Learned estimates of DFT results for possibly hypothetical materials (not calculations).

According to ML-r2SCAN+rVV10, the (110) surface of AgMgGaSe3 (I-42d) has an ionization energy of 6.04 eV. At the ML-r2SCAN+rVV10 level, the (100) surface of Te4PbC3Se6 (I212121) shows an ionization energy of 5.36 eV. According to ML-r2SCAN+U, La₆TiGa₂Ni₂AsO₁₈ (001) (P-1, #2) has an ionization energy of 4.73 eV. According to ML-r2SCAN, Ca₂H₃Br (0001) (P-3m1, #164) has an ionization energy of 5.27 eV. According to ML-r2SCAN, the (110) surface of WOCl2Se (P42/mnm) has an ionization energy of 6.43 eV. According to ML-r2SCAN, Li₂GeSnTe₂Se₂ (001) (C2, #5) has an ionization energy of 5.17 eV. According to ML-r2SCAN, the (010) surface of NaNdBe2F8 (P-1) (remark: 4f levels left out) has an ionization energy of 9.21 eV. At the ML-r2SCAN level, Dy₃SbO₇ (110) (P-1, #2) (remark: 4f levels left out) shows an ionization energy of 6.18 eV.